Estimated by a model fitted to DFT

compound & space group & system & method & remark & result \\
\hline
polar orthorhombic hafnium(IV) oxide & Pca2_1 & Fe_{i} migration, 1+ charge state & ML-r²SCAN & - & migration barrier 2.24 eV \\
θ-aluminum(III) oxide & - & yttrium at the aluminum position neighboring a nickel interstitial (Y_{Al}–Ni_{i}) & estimated HSE06 & shallow levels aren't counted & transition level above valence band (+3/+2) 0.22 eV \\
monoclinic ZrO2 & P21/c & Ca on Zr's site next to O on Zr's site & ML-HSE06 & - & binding energy (positive if they attract) (Ca_Zr(0) + O_Zr(0) → Ca_Zr–O_Zr(0)) 1.66 eV \\
diamond cubic Si & Fd-3m & Sb on Si's site next to Se on Si's site & ML-estimated HSE06 & shallow levels aren't counted & transition level above valence band (+2/+1) 0.02 eV \\
wurtzite aluminium nitride & P6_3mc & I_{i} migration, 1+ charge state & surrogate HSE06 & - & migration barrier 1.6 eV \\